Values estimated by a neural network for known or invented materials (not simulated directly):

crystal; space group; case; theory; result
ZnAg2GeS4; I-4; temperature: 300; ML-r2SCAN+rVV10; directionally averaged lattice thermal conductivity κl at 300 K for a monoisotopic composition (Peierls–Boltzmann equation, r2SCAN) 0.65 W/(m K)
KF(100) [Fm-3m]/Cu3TaTe4(110) [P-43m] interface; -; -; ML-r2SCAN+rVV10 with HSE06 band edges; ΔEv (film relative to the substrate) -4.26 eV
monolayer phosphorene on CoSi2(111); -; -; ML-r2SCAN+rVV10; unrelaxed work of separation W_sep 1.28 J/m²
Ta3SbS; C2/c; (101) surface; ML-r²SCAN; electron work function 4.00 eV